Machine-learned estimates follow: all values approximate what the named method would give, and none is a calculation or measurement. Some random noise has been added.

If you need the bulk-to-interface segregation energy for the Se-on-Si substitution at the boundary between Si(110) and a film of MoN (remark: an idealized interface), ML-r2SCAN gives -2.2 eV.
For the first-neighbour pair formed by Fe at a site normally held by Si and Na at a site normally held by Ge in SiGe, ordered as zinc blende (the real alloy is random), ML-HSE06 gives the neutral-state binding energy as about 1.45 eV.
If ML-r2SCAN is used for a single Mo interstitial at the interface that Si(001) forms with LaGa2 (remark: an idealized interface), the resulting energy of segregation (dopant at the optimal interface site minus dopant in the semiconductor) is -1.2 eV.
The ML-r2SCAN+rVV10 number for the relaxed film-substrate work of separation of Sr(001) on litharge-type SnO(001) with Cl at a dose of 1.0e15 cm^-2 between them (remark: this method failed a lab check: a work of adhesion's change between two substrates) is 0.37 J/m².
Note on an interstitial Nb atom in the interfacial region of Be/Si(110) (remark: an idealized interface): segregation energy (energy change on moving the dopant from inside the semiconductor to its most stable interface site) with ML-r2SCAN is -2.5 eV.
The ML-HSE06 functional places the pair binding energy (energy of the isolated neutral defects minus that of the neutral pair) for a single Na interstitial and interstitial Ag in adjacent positions in the quartz-type GeO2 lattice at 1.08 eV.
